Values estimated by a neural network for known or invented materials

| formula | symmetry | case | functional | remark | result |
|---|---|---|---|---|---|
| Na6HgCl8 | Fm-3m, cubic | - | ML-HSE06 | - | predicted VBM–CBM gap 4.09 eV |
| Si0.21875Ge0.75Sn0.03125/Si interface on Ge(110) | - | - | ML-HSE06 + spin-orbit coupling | this method failed a lab check | barrier height for holes going from Si0.21875Ge0.75Sn0.03125 to Si 0.45 eV |
| Y4Zr4O5N4I6 | P-4m2, tetragonal | - | ML-r2SCAN+rVV10 | - | enthalpy of formation -2.52 eV per atom |
| MnNb3Pt4Rh4 | Pmmn, orthorhombic | - | ML-r²SCAN | - | unscreened plasma frequency 2.93 eV |
| Sr3CeSn2O9 | P42/mnm | - | ML-r²SCAN | - | bulk modulus K 144 GPa |
| Nb7C3N6 | P-31m | (0001) surface | ML-r²SCAN | - | E_ads(F) from r2SCAN -0.19 eV |
| Cs2VO(P2O7) | P4bm | - | ML-r2SCAN+U | - | shear elastic modulus 23.7 GPa |
| a-Se-Si-As (19 at.% Si and 19 at.% As, balance Se) | - | - | ML-r2SCAN+D3 | a learned potential made the glass | per-atom formation energy -0.24 eV per atom |
| α-CaF2(111)/cubic PbS(110) heterointerface | - | - | ML-r2SCAN+rVV10 with HSE06 band edges | - | barrier height for holes going from CaF2 to PbS -5.14 eV |
| ZrRhGa4 | Cmcm, orthorhombic | - | ML-r²SCAN | - | enthalpy of formation -0.55 eV per atom |
| SrY2PdO5 | P4/mbm, tetragonal | - | ML-r2SCANh | without LO-TO splitting | highest-frequency Γ mode without LO–TO splitting 727 1/cm |
| Hf2In2N | R-3m | - | ML-r2SCAN, quasi-harmonic to first order | - | mean linear thermal expansion coefficient at 300 K from r2SCAN 9.4 ×10⁻⁶ K⁻¹ |